Surrogate-model predictions

crystal  symmetry  system  theory  remark  result
wurtzite AlN  -  substitutional O on the N sublattice beside Fe substituting for Al  ML-predicted HSE06  -  binding energy (positive if they attract) (Fe_Al(0) + O_N(+1) → Fe_Al–O_N(+1)) 0.14 eV
CdTe  F-43m  Cu hopping via vacancies, zinc-blende, on Cd's site, paired with a vacancy of Cd, charge -3  ML-HSE06  -  energy barrier for diffusion (excluding formation) 1.31 eV
crystalline InGaZnO4, with Ga and Zn ordered in rows  -  B_Ga-B_Ga complex  surrogate HSE06  -  binding energy for B_Ga(0) + B_Ga(+1) → B_Ga–B_Ga(+1) 0.49 eV
Hf0.5Zr0.5O2 in hafnia's polar orthorhombic form, with Hf and Zr in alternate (001) planes  -  Cu_int(+1)  surrogate HSE06  -  energy barrier for diffusion (excluding formation) 1.15 eV
β-Ga2O3  -  interstitially diffusing Fe in the +1 charge state  ML-r2SCAN  -  migration barrier 0.14 eV
zinc-blende GaSb  -  Li_Ga-Cl_i complex  ML-HSE06  -  reaction energy gain for Li_Ga(-2) + Cl_i(+1) → Li_Ga–Cl_i(-1) 0.91 eV
bulk 2H-WS2  -  Se occupying one S site and N on the S sublattice on neighbouring sites  ML-HSE06  shallow levels aren't counted  ε(0/-1) − E_V 0.16 eV
quartz-type GeO2  -  Cl-on-O substitution paired with S substituting for O at nearest-neighbour distance  ML-estimated HSE06  -  binding energy for all-neutral constituents 0.28 eV
α-Al2O3  -  complex of a single Hf atom replacing Al and an interstitial Be atom at nearest-neighbour separation  surrogate HSE06  -  energy lowering upon pairing, Hf_Al(0) + Be_i(0) → Hf_Al–Be_i(0) 1.51 eV
4H-SiC  -  Sr_Si substitution paired with a Li interstitial  ML-predicted HSE06  -  binding energy (positive if they attract) (Sr_Si(-2) + Li_i(+1) → Sr_Si–Li_i(-1)) 1.77 eV
wurtzite GaN  -  Hf occupying one Ga site in the first coordination shell of a vacant N site  estimated HSE06  -  binding energy (attraction positive) for Hf_Ga(+1) + v_N(-1) → Hf_Ga–v_N(0) 1.16 eV
C  Fd-3m  mobile interstitial Fe in charge state +2, diamond-cubic  estimated r2SCAN  -  migration energy 1.86 eV